Estimated by a model fitted to DFT

ML-predicted r2SCAN+rVV10 run on NdRhO3(100) (Pnma) with a Sr2B2O5(001) (P21/c) overlayer finished: work of separation = 1.54 J/m2
ML-predicted r2SCAN+rVV10 run on Zr3Te(100) (I-4) with a Cu(100) (Fm-3m) overlayer finished: work of separation = 2.64 J/m2
ML-predicted r2SCAN+rVV10 run on Sc4C3(100) (I-43d) with an YNi2(100) (Fd-3m) overlayer (remark: this method failed a lab check: work of separation) finished: work of separation = 3.18 J/m2
ML-predicted r2SCAN+rVV10 run on Nb3Pt(111) (Pm-3n) with a Pt3Ge2(001) (Pnma) overlayer finished: work of separation = 3.85 J/m2
ML-predicted r2SCAN+rVV10 run on Rb2O(110) (Fm-3m) with a Pd2Ge(10-10) (P-62m) overlayer (remark: this method failed a lab check: work of separation) finished: work of separation = 1.34 J/m2
ML-predicted r2SCAN+rVV10 run on ScB12(110) (Fm-3m) with a CaTi2O4(001) (Cmcm) overlayer finished: work of separation = 2.48 J/m2
ML-predicted r2SCAN+rVV10 run on SnWO4(010) (Pnna) with a NbSb2(001) (C2/m) overlayer (remark: this method failed a lab check: work of separation) finished: work of separation = 1.22 J/m2
ML-predicted r2SCAN+rVV10 run on CsS(010) (Immm) with a Ca(111) (Fm-3m) overlayer (remark: this method failed a lab check: work of separation) finished: work of separation = 1.2 J/m2
ML-predicted r2SCAN+rVV10 run on LiTl(110) (Pm-3m) with a TmAu(111) (Pm-3m) overlayer finished: work of separation = 1.61 J/m2
ML-predicted r2SCAN+rVV10 run on NaNO3(10-11) (R-3c) with a Ca2GeO4(010) (Pnma) overlayer finished: work of separation = 1.05 J/m2
ML-predicted r2SCAN+rVV10 run on I4/mcm Mo5Si3(110) on Immm Li2PdO2(001) (remark: this method failed a lab check: work of separation) finished: work of separation = 1.3 J/m2
ML-predicted r2SCAN+rVV10 run on Imm2 Cu2GeTe3(010) on F-43m VFeSb(100) (remark: this method failed a lab check: work of separation) finished: work of separation = 1.33 J/m2
ML-predicted r2SCAN+rVV10 run on LiGa(100) (Fd-3m) with a TbTe(100) (Fm-3m) overlayer finished: work of separation = 1.1 J/m2
ML-predicted r2SCAN+rVV10 run on Mo-terminated Mo3Si(001)/Cu3Au(111) interface (remark: this method has passed no lab check, and failed one on pairs that react) finished: work of separation = 3.27 J/m2
ML-predicted r2SCAN+rVV10 run on HfW2(111) (Fd-3m) with a Sn(110) (I41/amd) overlayer finished: work of separation = 3.51 J/m2
ML-predicted r2SCAN+rVV10 run on ScAl3(111) (Pm-3m) with a TbZn(111) (Pm-3m) overlayer finished: work of separation = 2.28 J/m2